Rough figures, taken from calculations and perturbed at random

formula, symmetry, case, functional, ΔEm for migration in the (1 0 0) plane [eV]
ZrO2, P21/c, "Au migration by the interstitial mechanism, monoclinic, charge +3", approximate r2SCAN, 3.77